glassy (TeO2)0.429(Al2O3)0.19(SiO2)0.381 by ML-r2SCAN with HSE06's shift (remark: a learned potential made the glass; this method failed a lab check) → estimated optical band gap (Tauc) 4.10 eV
glassy Mg0.41Si0.35La0.24O0.59N0.59 by ML-r2SCAN with HSE06's shift (remark: a learned potential made the glass; this method failed a lab check) → estimated optical band gap (Tauc) 3.92 eV